Machine-learned estimates follow: all values approximate what the named method would give, and none is a calculation or measurement. Some random noise has been added.

If you need the pairing energy (neutral defects, energy released on pairing) for Ga on Ge's site next to interstitial F in diamond-cubic Ge (Fd-3m), ML-estimated HSE06 hybrid DFT gives 0.9 eV.
Entry for magnesium occupying one Si site where AuZn meets Si(110) (remark: an idealized interface): ML-estimated r2SCAN meta-GGA segregation energy = -2.4 eV.
Evaluating the relaxed work of adhesion for the Cd(0001)/ZrO<sub>2</sub>(100) (polar orthorhombic hafnia structure) stack with 5.8 atoms/nm² of fluorine between the layers (remark: this method failed a lab check: a work of adhesion's change between two substrates) with ML-estimated r2SCAN+rVV10 gives about 1.5 J/m2.
The short answer is that the ML-estimated r2SCAN meta-GGA work of separation after relaxation for Au(111) on NiSi<sub>2</sub>(110) (fluorite type) with 6.1 boron atoms per square nanometre trapped beneath the film (remark: not checked against measurements) is 1.6 J/m2.
Next is a complex of a substitutional Ba impurity and a substitutional P impurity in Ge, where ML-estimated HSE06 hybrid DFT puts the binding energy of the complex (neutral pair from neutral constituents, energy cost of separating the pair) at 2.02 eV.
Using ML-estimated HSE06 hybrid DFT, we find that the association energy (positive = bound) for neutral defects for the Ru-vacancy pair (Ru_i–v_Ge) in quartz-type germanium oxide is 9.78 eV.
For Au(111) deposited over 1.4e15 sulfur atoms per square centimetre on ReO<sub>3</sub>(110) (rhenium trioxide type) (remark: this method has passed no lab check, and failed one on pairs that react), we find the ML-estimated r2SCAN+rVV10 work of adhesion (energy per area to part the interface into relaxed surfaces, leaving the impurity where the energy is lower) to be 0.3 J/m2.
When boron substituting for Si at the junction of Hf<sub>0.9</sub>Si<sub>0.1</sub>O<sub>1.45</sub>N<sub>0.36</sub> and SiGe(100) (remark: an idealized interface; a learned potential made the glass) is treated with ML-estimated r2SCAN meta-GGA, the interface segregation energy (referenced to the dopant inside the semiconductor, negative if the best interface site attracts it) is about -0.70 eV.
At the ML-estimated r2SCAN meta-GGA level, the bulk-to-interface transfer energy (dopant energy at the best interface site minus that in the semiconductor) for indium substituting for Si at the boundary between Si(110) and a film of Ti<sub>3</sub>Ir (relaxed from COD 1537950) (remark: an idealized interface) is -1.00 eV.
The association energy (positive if bound) for neutral pair from neutral constituents obtained with ML-estimated HSE06 hybrid DFT for the O_i-Re_B complex in zinc blende BN is about 1.84 eV.
